Estimates for ideal, clean interfaces

We ran surrogate r2SCAN+rVV10 on the bcc Ta(111)/trigonal SiO2(01-11) interface (remark: this method failed a lab check: work of separation) and found that its ideal work of separation (W_sep) is 2.55 J/m^2.

When the orthorhombic SrNbO3(101)/trigonal Ag2F(10-10) interface is calculated with surrogate r2SCAN+rVV10, the ideal work of separation (W_sep) is 2.2 J/m^2.

When the cubic ScB12(110)/bcc Na(110) interface is calculated with surrogate r2SCAN+rVV10, the ideal work of separation (W_sep) is 1.73 J/m^2.

When the antifluorite Rh2P(111)/hexagonal LaGa2(10-11) interface is calculated with surrogate r2SCAN+rVV10, the ideal work of separation (W_sep) is 2.39 J/m^2.

When the α-Po(100)/β-Mo2N(001) interface is calculated with surrogate r2SCAN+rVV10, the ideal work of separation (W_sep) is 1.68 J/m^2.

We ran surrogate r2SCAN+rVV10 on the cubic BaF2(110)/monoclinic ScTaO4(110) interface and found that its ideal work of separation (W_sep) is 0.76 J/m^2.

When the tetragonal ZnF2(100)/cubic NaBr(100) interface is calculated with surrogate r2SCAN+rVV10, the ideal work of separation (W_sep) is 0.36 J/m^2.

When P-6m2 ZrTe(11-20) on I-42d AgInTe2(001) is calculated with surrogate r2SCAN+rVV10 (remark: this method failed a lab check: work of separation), the ideal work of separation (W_sep) is 1.4 J/m^2.